Surrogate-model predictions

Task: estimate the surrogate r2SCAN+rVV10 result for Fd-3m MgRh2O4(100) on Ima2 Ba2In2O5(100).
Answer: work of separation 3.78 J/m2

Task: estimate the surrogate r2SCAN+rVV10 result for ZnO(101̄0) deposited on GaSe(0001) [P6₃/mmc].
Answer: work of separation 0.42 J/m2

Q: What does surrogate r2SCAN+rVV10 give for WC(112̄0) deposited on SiO₂(100) [P4₁2₁2] (remark: this method failed a lab check: work of separation)?
A: The work of separation is 2.86 J/m2.

Q: What does surrogate r2SCAN+rVV10 give for MgTa₂O₆(100) deposited on KHgF₃(110)?
A: The work of separation is 1.32 J/m2.

Q: What does surrogate r2SCAN+rVV10 give for CuGaO₂(011̄2) deposited on PbSe(110)?
A: The work of separation is 0.81 J/m2.

Q: What does surrogate r2SCAN+rVV10 give for Nb₃Ge(100) deposited on Ni₃Sn₄(100)?
A: The work of separation is 3.76 J/m2.

Q: What does surrogate r2SCAN+rVV10 give for Fm-3m ScB12(110) on P6/mmm ScB2(11-20)?
A: The work of separation is 4.5 J/m2.

Q: What does surrogate r2SCAN+rVV10 give for HoHg(100) deposited on V₃Sn(100)?
A: The work of separation is 3.12 J/m2.

Q: What does surrogate r2SCAN+rVV10 give for Mo₂C(010) deposited on Ca₄As₂O(101) (remark: this method failed a lab check: work of separation)?
A: The work of separation is 1.91 J/m2.

Task: estimate the surrogate r2SCAN+rVV10 result for YCu₅(101̄0) deposited on Ti₆Ge₅(010).
Answer: work of separation 2.68 J/m2

Q: What does surrogate r2SCAN+rVV10 give for V₂GaC(0001) deposited on TiSe(101̄0)?
A: The work of separation is 3.11 J/m2.

Task: estimate the surrogate r2SCAN+rVV10 result for Cu₂GeTe₃(101) deposited on Li₃P(0001) (remark: this method failed a lab check: work of separation).
Answer: work of separation 1.23 J/m2

Q: What does surrogate r2SCAN+rVV10 give for P63/mmc Ru(0001) on P41212 TeO2(101) (remark: this method failed a lab check: work of separation)?
A: The work of separation is 1.41 J/m2.

Task: estimate the surrogate r2SCAN+rVV10 result for Fm-3m TaN(100) on R-3m KLaS2(10-14) (remark: this method failed a lab check: work of separation).
Answer: work of separation 0.78 J/m2

Q: What does surrogate r2SCAN+rVV10 give for Al(100) deposited on SrHCl(001) (remark: this method failed a lab check: work of separation)?
A: The work of separation is 0.25 J/m2.

Q: What does surrogate r2SCAN+rVV10 give for cubic HfO₂(110) deposited on MgS(100)?
A: The work of separation is 0.52 J/m2.

Task: estimate the surrogate r2SCAN+rVV10 result for P-6m2 NbN(10-10) on Fm-3m Cs2ZrCl6(100) (remark: this method failed a lab check: work of separation).
Answer: work of separation 0.22 J/m2

Q: What does surrogate r2SCAN+rVV10 give for Y₂C(0001) deposited on LiCl(100) (remark: this method failed a lab check: work of separation)?
A: The work of separation is 0.3 J/m2.

Q: What does surrogate r2SCAN+rVV10 give for rhombohedral Al₂O₃(0001) deposited on CsPbCl₃(100)?
A: The work of separation is 1.09 J/m2.

Q: What does surrogate r2SCAN+rVV10 give for Ta₂N(0001) deposited on TiIr₃(111)?
A: The work of separation is 6.17 J/m2.

Q: What does surrogate r2SCAN+rVV10 give for PbTe(100) deposited on AlInN₂(010) [wurtzite (10-10)]?
A: The work of separation is 0.97 J/m2.

Task: estimate the surrogate r2SCAN+rVV10 result for Pbam Ru5Si3(100) on P63/mmc V2AlC(0001).
Answer: work of separation 5.45 J/m2

Q: What does surrogate r2SCAN+rVV10 give for PdCoO₂(011̄5) deposited on Ni(111)?
A: The work of separation is 2.43 J/m2.

Q: What does surrogate r2SCAN+rVV10 give for TiSi₂(111) [Fddd] deposited on SrCaGe(100) (remark: this method failed a lab check: work of separation)?
A: The work of separation is 1.29 J/m2.

Q: What does surrogate r2SCAN+rVV10 give for TiRu(110) deposited on HoMg(110)?
A: The work of separation is 3.13 J/m2.

Task: estimate the surrogate r2SCAN+rVV10 result for CaAg(001) deposited on LaMg(100).
Answer: work of separation 1.32 J/m2

Q: What does surrogate r2SCAN+rVV10 give for V₃B₄(001) deposited on IrGe₄(101̄1)?
A: The work of separation is 3.46 J/m2.

Task: estimate the surrogate r2SCAN+rVV10 result for ScAl₃(111) deposited on ZrS₂(0001) (remark: this method failed a lab check: work of separation).
Answer: work of separation 0.83 J/m2

Task: estimate the surrogate r2SCAN+rVV10 result for HfIr₃(100) deposited on Ti₂O(0001).
Answer: work of separation 6.89 J/m2

Task: estimate the surrogate r2SCAN+rVV10 result for Pm-3m YZn(110) on Fm-3m Pt(100).
Answer: work of separation 4.95 J/m2

Task: estimate the surrogate r2SCAN+rVV10 result for ZrB₁₂(110) deposited on TbTe(100).
Answer: work of separation 1.87 J/m2

Task: estimate the surrogate r2SCAN+rVV10 result for P63/mcm Hf5Si3(10-10) on I4/mmm VNi3(101).
Answer: work of separation 5.17 J/m2